All values below are estimates from a machine-learned model of what the named method would give, not calculations or measurements. Some random noise has been added.

[surrogate HSE06] The binding energy of the added interstitial for the Fe interstitial bound to a vacancy decorated with three Al on adjacent substitutional sites in diamond cubic Si (Fd-3m) (remark: all defects neutral) is about 2.8 eV.
Our surrogate HSE06 estimate of the binding energy (positive if they attract) (between neutral defects) for a complex of Pd on the Ge site and Be on the Ge site in zinc-blende Si0.5Ge0.5 (alloy with ordered site occupancy) is about 0.2 eV.
The value we adopt for the surrogate HSE06 binding energy (positive if they attract) (between neutral defects) of the manganese-strontium pair (Mn<sub>Ge</sub>–Sr<sub>Si</sub>) in zinc-blende Si<sub>0.5</sub>Ge<sub>0.5</sub> (ordered alloy) is 1.8 eV.
For the total binding energy (neutral cluster relative to all its separate neutral parts, positive if bound) of a cluster of three Te and one N substituted next to a vacancy in diamond cubic elemental silicon (Fd-3m), surrogate HSE06 yields 11.2 eV.
The surrogate HSE06 value of the interstitial-to-cluster binding energy for the In3V cluster in Ge with a single W interstitial attached (remark: all defects neutral) is 2.4 eV.
